N on S's site in ZrS3 in Cmcm (in the growth that favours it most) was studied in ML-r2SCAN+rVV10 with HSE06 band edges (remark: further charges may be stable), where its formation energy (E_F = E_g/2) equals 2.53 eV. Within ML-r2SCAN with HSE06 band edges, Be_i in cubic La2O3 (lanthanum oxide) in No. 206 (in the growth that favours it most) (remark: further charges may be stable) is found to have a formation energy (E_F = E_g/2) of -1.18 eV. Within ML-r2SCAN with HSE06 band edges, K_i in monoclinic KNdP4O12 in No. 4 (in the growth that favours it most) (remark: further charges may be stable) is found to have a formation energy (E_F = E_g/2) of 1.03 eV. Na_i in rhombohedral ZnInAsSe in No. 160 was studied in an ML model of the study of a defect (r2SCAN+rVV10, against HSE06's band edges) (remark: further charges may be stable), where its ΔH_f of the defect at E_F = E_VBM + E_g/2 in its most favorable growth limit equals 0.53 eV. Within ML-r2SCAN+rVV10 with HSE06 band edges, S_i in monoclinic Sn4S5 (tin sulfide) in No. 12 (in the growth that favours it most) (remark: further charges may be stable) is found to have a formation energy (E_F = E_g/2) of 1.15 eV. Br_O in monoclinic BaV2O6 (barium vanadium oxide) in No. 12 (in the growth that favours it most) was studied in ML-r2SCAN with HSE06 band edges (remark: further charges may be stable), where its formation energy (E_F = E_g/2) equals 0.59 eV. Within an ML model of the study of a defect (r2SCAN+rVV10, against HSE06's band edges), Se on Br's site in ZrBr4 in C2/c (remark: further charges may be stable) is found to have a ΔH_f of the defect at E_F = E_VBM + E_g/2 in its most favorable growth limit of 1.15 eV. Within ML-r2SCAN with HSE06 band edges, Gd on Hg's site in Cu2HgSnS4 in I-42m (in the growth that favours it most) (remark: further charges may be stable) is found to have a formation energy (E_F = E_g/2) of 0.91 eV. Within an ML model of the study of a defect (r2SCAN, against HSE06's band edges, with one trapped carrier's self-interaction removed), Li_Be in rhombohedral Be4BO4N in No. 160 (remark: further charges may be stable) is found to have a ΔH_f of the defect at E_F = E_VBM + E_g/2 in its most favorable growth limit of -0.76 eV. Ta_Hf in tetragonal Hf2SnO6 (hafnium tin oxide) in No. 136 was studied in an ML model of the study of a defect (r2SCAN, against HSE06's band edges, with one trapped carrier's self-interaction removed) (remark: further charges may be stable), where its ΔH_f of the defect at E_F = E_VBM + E_g/2 in its most favorable growth limit equals -0.25 eV. H_i in orthorhombic In6Al6SbAs11 in No. 17 was studied in an ML model of the study of a defect (r2SCAN+rVV10, against HSE06's band edges) (remark: further charges may be stable), where its ΔH_f of the defect at E_F = E_VBM + E_g/2 in its most favorable growth limit equals 1.79 eV. Within ML-r2SCAN with HSE06 band edges, Mg_Ga in cubic GaN (gallium nitride) in No. 216 (in the growth that favours it most) (remark: further charges may be stable) is found to have a formation energy (E_F = E_g/2) of 1.04 eV.